Values estimated by a neural network for materials that may not exist (not first-principles results):

When V2GeSiSb2 (P-4m2, No. 115) is calculated with ML-r2SCAN, the shear modulus is 104 GPa.